A fitted model's guesses for known or invented materials

P4mm PbTiO<sub>3</sub>(100)/Pm-3m RbAu(110) interface
functional: ML-r²SCAN+rVV10 with HSE06 band edges
valence band offset ΔE<sub>v</sub> (positive if lower in the substrate): -2.25 eV